Learned estimates of DFT results for materials that may not exist.

We ran ML-r2SCAN on ScZnNiGa2Al10 (space group P4mm) and found that its tensile modulus is 138 GPa.
We ran ML-r2SCAN on CrFe7Ge4Pt4 (space group P4/mmm) and found that its imaginary part of the dielectric function at 633 nm is 23.0.